According to ML-r²SCAN+rVV10 with HSE06 band edges, Co(0001)/K-terminated cubic perovskite-type KMgF$_{3}$(001) has a barrier height Φ$_{Bn}$ of 5.70 eV.

At the ML-r²SCAN+rVV10 with HSE06 band edges level, Os(0001)/fluorite-type CaF$_{2}$(110) shows a barrier height Φ$_{Bn}$ of 4.57 eV.

According to ML-r²SCAN+rVV10 with HSE06 band edges, Al3Sc(111) on BiOCl(001) (matlockite structure) has a barrier height Φ$_{Bn}$ of -0.10 eV.

According to ML-r²SCAN+rVV10 with HSE06 band edges, Nb(110)/paratellurite-type TeO$_{2}$(101) has a barrier height Φ$_{Bn}$ of 1.68 eV.

According to ML-r²SCAN+rVV10 with HSE06 band edges, In(101)/scheelite-type BaWO$_{4}$(101) has a barrier height Φ$_{Bn}$ of 2.24 eV.

According to ML-r²SCAN+rVV10 with HSE06 band edges, Cd(0001) on TiO2-ended SrTiO3(001) (cubic perovskite structure) has a barrier height Φ$_{Bn}$ of 0.18 eV.

According to ML-r²SCAN+rVV10 with HSE06 band edges, CuPd(110)/X1 oxyorthosilicate-type La$_{2}$SiO$_{5}$(−101) has a barrier height Φ$_{Bn}$ of 3.20 eV.

According to ML-r²SCAN+rVV10 with HSE06 band edges, Ta(110)/GeO$_{2}$(110) (rutile type) has a barrier height Φ$_{Bn}$ of 0.49 eV.

At the ML-r²SCAN+rVV10 with HSE06 band edges level, In(101)/β-YF3-type YF$_{3}$(001) shows a barrier height Φ$_{Bn}$ of 3.93 eV.

At the ML-r²SCAN+rVV10 with HSE06 band edges level, Co(0001)/orthorhombic perovskite-type NaTaO$_{3}$(001) shows a barrier height Φ$_{Bn}$ of 0.28 eV.

According to ML-r²SCAN+rVV10 with HSE06 band edges, In(101) on YF3(010) (β-YF3 structure) has a barrier height Φ$_{Bn}$ of 3.39 eV.

At the ML-r²SCAN+rVV10 with HSE06 band edges level, Os(0001) on B2O3(01−11) (trigonal boria structure) shows a barrier height Φ$_{Bn}$ of 3.66 eV.